Task: estimate the ML-r2SCAN meta-GGA result for Rh2AuFe4 (Cmmm).
Answer: elastic constant (C13) 146 GPa

Q: What does ML-r2SCAN meta-GGA give for CaFe2Ni6Ge2Sb3 (I4/m)?
A: The elastic constant (C13) is 79 GPa.

Q: What does ML-r2SCAN meta-GGA give for MgCr2Te4 (R3m, No. 160)?
A: The elastic constant (C13) is 30 GPa.

Task: estimate the ML-r2SCAN meta-GGA result for GaAuIn2 (Cmcm, No. 63).
Answer: elastic constant (C13) 59 GPa

Task: estimate the ML-r2SCAN meta-GGA result for Sr3Ca3Zr4Ti2O18 (P-1, No. 2).
Answer: elastic constant (C13) 105 GPa

Q: What does ML-r2SCAN meta-GGA give for Pd5Ag2Ga2 (C2/m, No. 12)?
A: The elastic constant (C13) is 107 GPa.

Q: What does ML-r2SCAN+rVV10 give for CsCuPtIBr2 (P21/m, No. 11)?
A: The elastic constant (C13) is 12 GPa.

Q: What does ML-r2SCAN meta-GGA give for MgZn(SeO3)2 (P21/c, No. 14)?
A: The elastic constant (C13) is 43 GPa.